Machine-learning estimates, not calculations

The complex formed by an O substitutional on N and Na at an interstitial site (O_{N}–Naᵢ) in wurtzite GaN was studied in estimated hybrid DFT (HSE06), where its binding energy E_b (positive = bound) for O_{N} (q = +1) + Naᵢ (q = +1) + 2 e⁻ ⇌ (O_{N}-Naᵢ) (q = 0) equals -0.22 eV.
The complex formed by a Mo substitutional on Hf and Fe at an interstitial site (Mo_{Hf}–Feᵢ) in o-HfO₂ in Pca2₁, #29 was studied in ML-predicted hybrid DFT (HSE06) (remark: shallow levels aren't counted), where its (2-/3-) level relative to the valence band maximum equals 5.17 eV.
Within ML-estimated hybrid DFT (HSE06), the complex formed by a Ta substitutional on Mo and Mn at an interstitial site (Ta_{Mo}–Mnᵢ) in 2H-MoS₂ is found to have a binding energy E_b (positive = bound) for neutral pair from neutral constituents of 1.85 eV.
Sb on Si's site next to vanadium (V, which isn't a vacancy) on Si's site in 4H-SiC in P63mc was studied in ML-predicted hybrid DFT (HSE06) (remark: shallow levels aren't counted), where its (2+/+) level relative to the valence band maximum equals 0.63 eV.